Ca1 Ga1 La10 Sb9 Sr1 (P2/m) by ML-r2SCAN+rVV10 => reflectance at the dip minimum 33 %
Ga1 In9 Mg3 Ta3 (C2) by ML-r2SCAN meta-GGA => reflectance at the dip minimum 56 %
Ir1 Rh1 Sr1 Zn1 (R3m) by ML-r2SCAN meta-GGA => reflectance at the dip minimum 44 %
Mn2O (I4/mmm) by ML-r2SCAN meta-GGA => reflectance at the dip minimum 33 %
Fe4 Ge9 Rh3 Ta3 (P2$_1$/m) by ML-r2SCAN meta-GGA => reflectance at the dip minimum 47 %
Ag5 La2 Y1 (I4/mmm) by ML-r2SCAN meta-GGA => reflectance at the dip minimum 47 %
Co3 Mg2 V1 (P6$_3$/mmc) by ML-r2SCAN meta-GGA => reflectance at the dip minimum 55 %
TaGa2Ge2 (Pn-3m) by ML-r2SCAN meta-GGA => reflectance at the dip minimum 49 %
P1 Sb3 Sr2 (P$\bar{6}$2m) by ML-r2SCAN+rVV10 => reflectance at the dip minimum 39 %
B6 Be9 Ir5 Ru10 (Amm2) by ML-r2SCAN meta-GGA => reflectance at the dip minimum 46 %
Al1 Co1 Ni6 (Fm$\bar{3}$m) by ML-r2SCAN meta-GGA => reflectance at the dip minimum 60 %
Al1 Mn4 Nb1 (F$\bar{4}$3m) by ML-r2SCAN meta-GGA => reflectance at the dip minimum 56 %